Estimated by a model fitted to DFT

| formula | system | theory | migration barrier [eV] |
|---|---|---|---|
| β-Ga2O3 | interstitial Mn diffusion, +4 charge state | ML-predicted DFT-r2SCAN | 1.26 |
| rhombohedral YOF | interstitial As diffusion, +5 charge state | ML-DFT-r2SCAN | 2.39 |